Q: What does ML-r2SCAN meta-GGA give for a-Al2O3 with a crystalline V3NbC4 metal gate, with 2 interfacial O atoms per nm² (remark: a learned potential made the glass; this method failed a lab check)?
A: The metal gate effective work function is 5.13 eV.

Task: estimate the ML-r2SCAN meta-GGA result for a-ZrO2 with an Y3Cd metal gate, with 4.5 interfacial O atoms per nm² (remark: a learned potential made the glass; this method failed a lab check).
Answer: metal gate effective work function 3.49 eV